interface between Zr3Ga2 and 4H-SiC(0001) by ML-r²SCAN with HSE06 band edges (remark: this method failed a lab check) → Schottky barrier height for electrons 0.91 eV
cubic copper chromium tantalum selenide (Cu6CrTaSe8) (F-43m, #216) by ML-r2SCAN → formation enthalpy -0.48 eV per atom